Estimates from a network trained on simulations for real and hypothetical materials (not first-principles results).

## crystalline HfMoN2 on amorphous Al2O3 with 4.5 O/nm² between them
ML-DFT (r2SCAN) results
remark: a learned potential made the glass; this method failed a lab check
metal gate effective work function: 5.0 eV

## crystalline Pd3Zr on amorphous Al2O3 with 7 O/nm² between them
ML-DFT (r2SCAN) results
remark: a learned potential made the glass; this method failed a lab check
metal gate effective work function: 5.2 eV

## GaV on amorphous ZrO2
ML-DFT (r2SCAN) results
remark: a learned potential made the glass; this method failed a lab check
metal gate effective work function: 4.1 eV

## SiSc on SiO2
ML-DFT (r2SCAN) results
remark: a learned potential made the glass; this method failed a lab check
metal gate effective work function: 3.5 eV

## Ir3Ni on HfO2, with 4.5 O/nm² at the interface
ML-DFT (r2SCAN) results
remark: a learned potential made the glass; this method failed a lab check
metal gate effective work function: 5.4 eV

## WPb on ZrO2, with 7 O/nm² at the interface
ML-DFT (r2SCAN) results
remark: a learned potential made the glass; this method failed a lab check
metal gate effective work function: 4.6 eV

## Os3Cu on SiO2
ML-DFT (r2SCAN) results
remark: a learned potential made the glass; this method failed a lab check
metal gate effective work function: 4.3 eV

## crystalline V on amorphous HfSiO4
ML-DFT (r2SCAN) results
remark: a learned potential made the glass; this method failed a lab check
metal gate effective work function: 4.1 eV